formula	space group	system	theory	vacuum work function [eV]
HfFe3Al	P21/c, no. 14	(22-1) slab	ML-DFT-r2SCAN	4.19
HCaRh4Ge4	P4/mmm	(103) surface	ML-DFT-r2SCAN	4.33
Zn3V2S7	I4/mmm, no. 139	(001) slab	ML-r2SCAN+rVV10	5.69
scandium disilicide	I4/mmm, no. 139	(001) slab	ML-DFT-r2SCAN	4.76